V2BP in P6_3/mmc by ML-r2SCAN => highest plasma frequency ωp in any direction 3.05 eV
RhGa3Al8La2Sr3 in Pm-3m by ML-r2SCAN => volume-normalized absorption cross section of a small nanosphere in water (400–700 nm) 13.3 μm²/μm³